Approximate values from a learned model for known or invented materials:

## Cu2 Eu3 O7 (I4/mmm)
ML-r2SCAN meta-GGA results
transverse sound speed: 3.04 km/s

## MnPd3Cu4 (Pmm2)
ML-r2SCAN meta-GGA results
transverse sound speed: 2.31 km/s

## Ni2 Ta1 (Immm)
ML-r2SCAN meta-GGA results
transverse sound speed: 2.55 km/s

## As7 Co7 Nb1 P1 V8 (I-4m2)
ML-r2SCAN meta-GGA results
transverse sound speed: 3.56 km/s

## Sn2Zr2O5 (Pbam)
ML-r2SCAN+U results
transverse sound speed: 2.55 km/s

## RbVO2(SeO4) (P212121)
ML-r2SCAN meta-GGA results
transverse sound speed: 2.06 km/s

## Al2 O1 Pu4 Se1 (P-3m1)
ML-r2SCAN meta-GGA results
transverse sound speed: 2.01 km/s

## Al3 La2 Sb8 Sr1 Y18 (F-43m)
ML-r2SCAN+rVV10 results
transverse sound speed: 2.47 km/s

## Ca5 La1 Se6 (C2/m)
ML-r2SCAN+rVV10 results
transverse sound speed: 2.92 km/s

## Al1 Au7 La2 (P-4m2)
ML-r2SCAN meta-GGA results
transverse sound speed: 1.042 km/s

## C11H17N5S2 (P-1)
ML-r2SCAN meta-GGA results
transverse sound speed: 1.98 km/s

## Mn1 Rb1 Ru3 (P63/mmc)
ML-r2SCAN meta-GGA results
transverse sound speed: 1.95 km/s

## As5 La1 W2 (Pm)
ML-r2SCAN meta-GGA results
transverse sound speed: 2.74 km/s

## Pd14 Ti1 V1 (I4)
ML-r2SCAN meta-GGA results
transverse sound speed: 2.38 km/s

## V5Ta2Mo5 (C2/m)
ML-r2SCAN meta-GGA results
transverse sound speed: 2.53 km/s

## As2 Cu3 Hf3 P1 Sb3 (P4/nmm)
ML-r2SCAN meta-GGA results
transverse sound speed: 2.34 km/s